* amorphous Zn51In23Ga13Sn13 oxide: ML-r2SCAN+rVV10 (remark: a learned potential made the glass) ρ 6.08 g/cm³